# Output of a DFT surrogate for real and hypothetical materials (not simulated directly)

| compound | symmetry | system | functional | remark | ΔEf(q = +1) with the Fermi energy at the VBM [eV] |
|---|---|---|---|---|---|
| Al2 C2 Mg1 | P-3m1 | hydrogen interstitial (H_i), in the growth that favours it most | ML-r2SCAN with HSE06 band edges | further charges may be stable | 0.38 |
| La4 O12 Zr3 | P1 | vanadium-on-zirconium substitution, in the growth that favours it most | ML-r2SCAN with HSE06 band edges | further charges may be stable | -1.99 |
| CaMgSbF | P4/nmm | Sb vacancy, in the growth that favours it most | ML-r2SCAN with HSE06 band edges | further charges may be stable | 0.09 |
| Al4 C2 S1 Se1 | I-4 | nitrogen-on-carbon substitution (N_C), in the growth that favours it most | ML-r2SCAN with HSE06 band edges | further charges may be stable | -1.27 |
| Ag1 Al1 Se2 | P3m1 | aluminum antisite on the selenium site (Al_Se), in the growth that favours it most | ML-r2SCAN with HSE06 band edges | further charges may be stable | 2.89 |
| Sc4SeS5 | C2/m | interstitial H, in the growth that favours it most | ML-r2SCAN with HSE06 band edges | further charges may be stable | -0.28 |
| Ga2 O9 Sb2 Sc2 | Pbam | selenium-on-antimony substitution (Se_Sb), in the growth that favours it most | ML-r2SCAN with HSE06 band edges | further charges may be stable | 0.17 |
| O2 Zr1 | P42/nmc | terbium-on-zirconium substitution (Tb_Zr), in the growth that favours it most | ML-r2SCAN with HSE06 band edges | further charges may be stable | 0.72 |
| S1 Se3 Zn4 | P-43m | nickel-on-zinc substitution (Ni_Zn), in the growth that favours it most | ML-r2SCAN with HSE06 band edges | further charges may be stable | 0.25 |
| BaSnS3 | Pnma | Sb on Sn's site, in the growth that favours it most | ML-r2SCAN+rVV10 with HSE06 band edges | further charges may be stable | -0.55 |
| Cu2 Se4 Si1 Zn1 | Pmn21 | gold-on-zinc substitution (Au_Zn), in the growth that favours it most | ML-r2SCAN with HSE06 band edges | further charges may be stable | 1.16 |
| Al7In7Co14Ag7S38 | I-42m | interstitial H, in the growth that favours it most | ML-r2SCAN with HSE06 band edges | further charges may be stable | 0.37 |
| As2 Ge1 Sr1 | C2/c | strontium self-interstitial (Sr_i), in the growth that favours it most | ML-r2SCAN+rVV10 with HSE06 band edges | further charges may be stable | 2.56 |
| Al1 In1 O3 | P63/mmc | aluminum vacancy (V_Al), in the growth that favours it most | ML-r2SCAN with HSE06 band edges | further charges may be stable | 5.58 |
| Li1 Nb3 O8 | Cmcm | carbon-on-oxygen substitution (C_O), in the growth that favours it most | ML-r2SCAN with HSE06 band edges | further charges may be stable | 2.28 |
| Ge1 O14 Si3 Sr4 Zn2 | P-421m | calcium-on-oxygen substitution (Ca_O), in the growth that favours it most | ML-r2SCAN with HSE06 band edges | further charges may be stable | 1.08 |